| compound | space group | method | result |
|---|---|---|---|
| Cr2GeVS6 | R3 | ML-HSE06, on the structure from B3LYP | electronic permittivity in HSE06 10.9 |
| Fe2O(PO4) | C2/c | ML-r²SCAN+U and PBEsol+U | electronic permittivity 7.57 |
| Tl2SeS2 | R3m | ML-r²SCAN and r²SCAN+rVV10 | electronic permittivity 10.6 |
| Bi2ThFr3 | P-3m1 | ML-HSE06 | electronic permittivity 8.5 |
| TaCoPb2O6 | Fm-3m | ML-r²SCAN | electronic permittivity by r2SCAN 7.66 |
| Tl2TeCl4 | P4/mmm | ML-HSEsol | electronic permittivity 4.38 |
| InBiLi2S4 | P2/c | ML-HSE06 | electronic permittivity 7.85 |
| Ti3AlNdPb3O12 | R3c | ML-r²SCAN | electronic permittivity by r2SCAN 6.27 |